Crystal	Space group	Method	Result
Tb2MgCSb	P4/mmm	ML-r²SCAN	hyperbolic spectral bandwidth Δ(ħω) 0.000 eV
intermetallic CeGa$_2$	P6/mmm, #191	ML-r²SCAN	reflectance dip wavelength 500 nm
intermetallic SrLiBi$_2$	I4/mmm, #139	ML-r2SCAN+rVV10	reflectance dip wavelength 525 nm
calcium niobium sulfide (Ca$_3$Nb$_2$S$_8$)	R$\bar{3}$m, #166	ML-HSE06	n$_{max}$ − n$_{min}$ 0.068
barium nickel silicide (BaNi$_2$Si$_2$)	I4/mmm, #139	ML-r²SCAN	Im ε$_{inter}$ at ħω = 0.75 eV 21.9
radium gold fluoride (RaAu$_2$F$_8$)	C2/m, #12	ML-r2SCAN+rVV10	highest lattice vibrational frequency 646 cm-1
Mn$_5$Zn$_4$Te$_3$O$_{18}$	C2/c, #15	ML-r2SCAN+U shifted to the HSE06 gap	zero-frequency electronic refractive index 1.94
intermetallic CaNi$_4$Ga$_8$	I4/mmm, #139	ML-r²SCAN	Re ε$_r$ at 633 nm wavelength 0.7
C$_8$H$_{20}$Se$_2$Si$_2$	P$\bar{1}$, #2	ML-r2SCAN+rVV10	elastic modulus c$_{44}$ 3.1 GPa
intermetallic AgMg$_6$Sn$_2$	Cmmm, #65	ML-r²SCAN	ρλ product along the best axis 15.8 ×10⁻¹⁶ Ω m²
Ca3PtSn5	Cmmm	ML-r²SCAN	Debye temp. 219 K
lithium lanthanum bismuth selenide (Li$_3$LaBi$_2$Se$_6$)	C2/m, #12	ML-r2SCAN+SOC	conduction-band spin-splitting coefficient α 0.0000 eV Å